Surrogate-model predictions

Crystal, Space group, Case, Method, Migration barrier [eV]
Sc2O3, Ia-3, "Ge_i(0), bixbyite", ML-predicted r2SCAN, 1
La2O3, P-3m1, "C(i) carrying total charge 0, hexagonal", surrogate HSE06, 1.64